# Predictions of a model fitted to DFT for real and hypothetical materials (not simulated directly)

ML-r²SCAN+rVV10 run on Cmcm CrB(010) on F-43m BP(110) (remark: this method failed a lab check) finished: W_sep = 3.82 J/m^2
ML-r²SCAN+rVV10 run on P63/mmc Co(0001) on Pnma PtGeSe3(010) (remark: this method failed a lab check) finished: W_sep = 1.70 J/m^2
ML-r²SCAN+rVV10 run on Pt₅Se₄(001) (P2₁/c)/Ba₂TiSi₂O₈(110) (P4bm) interface (remark: this method failed a lab check) finished: W_sep = 0.68 J/m^2
ML-r²SCAN+rVV10 run on Zr₅Te₆(10-11) (P-3m1)/CrSi₂(10-10) (P6₂22) interface (remark: this method failed a lab check) finished: W_sep = 1.97 J/m^2
ML-r²SCAN+rVV10 run on BaTiO₃(11-20) (R3m)/TaON(100) (P2₁/c) interface (remark: this method failed a lab check) finished: W_sep = 1.91 J/m^2
ML-r²SCAN+rVV10 run on LaPd₃(100) (Pm-3m)/NaCl(100) (Fm-3m) interface (remark: this method failed a lab check) finished: W_sep = 0.68 J/m^2
ML-r²SCAN+rVV10 run on Ti₂O(01-11) (P-3m1)/4H SiC(10-10) interface (remark: this method failed a lab check) finished: W_sep = 3.38 J/m^2
ML-r²SCAN+rVV10 run on P-31m CdAs2O6(10-10) on P63mc AlN(11-20), fit 2 (remark: this method failed a lab check) finished: W_sep = 2.26 J/m^2
ML-r²SCAN+rVV10 run on Ca₄P₂O(001) (I4/mmm)/AgInS₂(110) (I-42d) interface (remark: this method failed a lab check) finished: W_sep = 0.95 J/m^2
ML-r²SCAN+rVV10 run on YSi(111) (Cmcm)/SrMg₂N₂(0001) (P-3m1) interface (remark: this method failed a lab check) finished: W_sep = 1.14 J/m^2
ML-r²SCAN+rVV10 run on Ag₂SiS₃(001) (P2₁/c)/GaAs(100) (F-43m) interface (remark: this method failed a lab check) finished: W_sep = 0.78 J/m^2
ML-r²SCAN+rVV10 run on Bi₂O₂S(110) (Pnnm)/BP(111)B (F-43m) interface (remark: this method failed a lab check) finished: W_sep = 1.28 J/m^2
ML-r²SCAN+rVV10 run on BaZrO₃(100) (Pm-3m)/YScO₃(100) (Pnma) interface (remark: this method failed a lab check) finished: W_sep = 1.94 J/m^2
ML-r²SCAN+rVV10 run on RbF(100) (Fm-3m)/LiB₃O₅(210) (Pna2₁) interface, fit 2 (remark: this method failed a lab check) finished: W_sep = 0.56 J/m^2
ML-r²SCAN+rVV10 run on Gd₂O₃(110) (Ia-3)/Lu₂O₃(100) (Ia-3) interface (remark: this method failed a lab check) finished: W_sep = 2.70 J/m^2
ML-r²SCAN+rVV10 run on CuSe₂(010) (Pnnm)/BaMoO₄(001) (I4₁/a) interface (remark: this method failed a lab check) finished: W_sep = 0.36 J/m^2
ML-r²SCAN+rVV10 run on FeCo(110) (Pm-3m)/CaBr₂(010) (Pnnm) interface (remark: this method failed a lab check) finished: W_sep = 0.61 J/m^2
ML-r²SCAN+rVV10 run on Ba₂Nb₅O₉(001) (P4/mmm)/TiO₂(100) (P4₂/mnm) interface (remark: this method failed a lab check) finished: W_sep = 1.22 J/m^2
ML-r²SCAN+rVV10 run on CoSi(100) (P2₁3)/AgCd₂GaS₄(100) (Pmn2₁) interface (remark: this method failed a lab check) finished: W_sep = 1.17 J/m^2
ML-r²SCAN+rVV10 run on LaAlO₃(110) (Pm-3m)/NdPt₂(110) (Fd-3m) interface (remark: this method failed a lab check) finished: W_sep = 1.98 J/m^2
ML-r²SCAN+rVV10 run on YSb(100) (Fm-3m)/CsNO₃(11-20) (R3m) interface (remark: this method failed a lab check) finished: W_sep = 0.45 J/m^2
ML-r²SCAN+rVV10 run on CaMg₂Sb₂(0001) (P-3m1)/LaNi₂(111) (Fd-3m) interface (remark: this method failed a lab check) finished: W_sep = 1.77 J/m^2
ML-r²SCAN+rVV10 run on V₃Sn(100) (Pm-3n)/Ga₂AsP(100) (P-4m2) [zincblende (110)] interface (remark: this method failed a lab check) finished: W_sep = 2.53 J/m^2
ML-r²SCAN+rVV10 run on Fd-3m C(100) on P4/nmm AcOCl(001) (remark: this method failed a lab check) finished: W_sep = 0.36 J/m^2